Estimated by a model fitted to DFT

Crystal	System	Method	Result
diamond cubic Si	Na at an interstitial site adjacent to the Fe interstitial	ML-HSE06	binding energy (positive if they attract) (Fe_i(0) + Na_i(+1) → Fe_i–Na_i(+1)) 0.15 eV
TiO2	Ta_Ti–V_Ti complex, q = -3, rutile	ML-r2SCAN	hopping barrier for long-range diffusion 2.43 eV